{"formula": "trigonal Y5Nb9Al28Ru12Au", "sg": "P-3m1, no. 164", "xc": "ML-r²SCAN", "fractional change in magnetic moment per fractional change in volume": 3.39}
{"formula": "rhombohedral MnSn(SeO4)3", "sg": "R3c, no. 161", "xc": "ML-r2SCAN+U", "fractional change in magnetic moment per fractional change in volume": 0.00}
{"formula": "MnTa2S4", "sg": "C2/m", "xc": "ML-r²SCAN", "fractional change in magnetic moment per fractional change in volume": 0.38}
{"formula": "monoclinic Ca8NiZn2", "sg": "C2/m, no. 12", "xc": "ML-r²SCAN", "fractional change in magnetic moment per fractional change in volume": 0.89}
{"formula": "TiCo4Ir", "sg": "F-43m", "xc": "ML-r²SCAN", "fractional change in magnetic moment per fractional change in volume": 0.73}
{"formula": "monoclinic Zn4MnS5", "sg": "Cm, no. 8", "xc": "ML-r²SCAN", "fractional change in magnetic moment per fractional change in volume": 0.16}
{"formula": "orthorhombic TiCoNiPt", "sg": "Pmmm, no. 47", "xc": "ML-r²SCAN", "fractional change in magnetic moment per fractional change in volume": 1.87}
{"formula": "cubic EuLi", "sg": "Pm-3m, no. 221", "xc": "ML-r²SCAN", "fractional change in magnetic moment per fractional change in volume": -0.05}